* SMnAs (P4/nmm): ML-r2SCAN+rVV10 Debye temperature 305 K